NaSi6N4 in P1 | ML-DFT-r2SCAN | m$_h$: 0.85 m0
non-crystalline 62.1TiO$_2$–29.7Ta$_2$O$_5$–8.3Al$_2$O$_3$ (mol%) | ML-r2SCAN+rVV10 (remark: a learned potential made the glass) | mass density: 5.77 g/cm³
Rb$_5$BrCl$_4$ in C2/m, no. 12 | ML-r2SCAN+rVV10 | m$_h$: 4.1 m0
ZrB$_2$/Ga$_2$AsSb(110) interface | ML-r2SCAN with HSE06 band edges (remark: this method failed a lab check) | φ$_{Bn}$: 0.09 eV